# ML estimates for materials that may not exist (not simulated directly)

Calculations on cubic HoHg (110) deposited on monoclinic CaAl4O7 (100) with ML-r2SCAN+rVV10 yield a shortest distance across of 2.2 Å. Calculations on orthorhombic AgCrFe2B4 [Pmmm] with ML-r2SCAN yield a Debye temperature of 624 K. With ML-r2SCAN with HSE06 band edges, we obtain for N on the O site in monoclinic Ti(SO3)2 (titanium(IV) sulfite) [P21/c] (remark: further charges may be stable) a transition level below conduction band (0/-1) of 1.9 eV. With ML-r2SCAN, we obtain for tetragonal Ni3Ge [P4/mmm] an interband ε2 (1 eV) of 70.